At the ML-r²SCAN level, amorphous Si-W-O-N (cation ratio Si:W = 57:43, N/(N+O) = 0.7) (remark: a learned potential made the glass) shows a low-frequency dielectric constant of 12. At the ML-r2SCAN+rVV10 with HSE06 band edges level, P4132 Nb3Al2C(110) on P-3m1 PtS2(0001) (remark: this method failed a lab check) shows an Ec − EF at the interface of 0.7 eV. According to ML-HSE06, Zn2RuPtO6 (R-3) has an estimated band-gap energy of 1.4 eV. According to ML-HSE06, Nb6GaSn2Ge3C3 (I-4m2) has an estimated band-gap energy of 0.0 eV. According to an ML model of a dielectric-dependent hybrid + spin-orbit coupling, β-Al0.75In0.5Sc0.75O3/β-Al0.75Ga1.25O3 on β-Al0.5In0.25Ga1.25O3(001) (remark: this method failed a lab check) has a conduction band discontinuity ΔEc (positive if higher in β-Al0.75Ga1.25O3) of -0.4 eV. At the ML-HSE06 level, ZnIn2Te2S2 (P1) shows an estimated band-gap energy of 1.9 eV. According to ML-r²SCAN, ordered LiCd0.5Zn0.5As (Cm) has an estimated band-gap energy of 0.7 eV. According to ML-r2SCAN with HSE06 band edges, V2AlC on AlN(0001) (remark: this method failed a lab check) has an Ec − EF at the interface of 2.6 eV. At the ML-r²SCAN level, ordered Cs0.5K0.5O3 (C2/m) shows a hole mass of 4 mₑ. According to ML-r²SCAN, SrRhPdGaZn(001) (P4/nmm) has a surface energy σ of 1.0 J/m². According to ML-r²SCAN, Gd3Cu10Si6Sn18Ru12 (C2/m) has a ΔEf of -0.3 eV per atom. At the ML-HSE06 + spin-orbit coupling level, In0.0625Al0.9375As0.8125P0.1875/In0.125Al0.875As0.625Sb0.375, (001) orientation, at the in-plane lattice constant of GaP (remark: this method failed a lab check) shows a valence band discontinuity ΔEv (positive if higher in In0.0625Al0.9375As0.8125P0.1875) of -0.9 eV.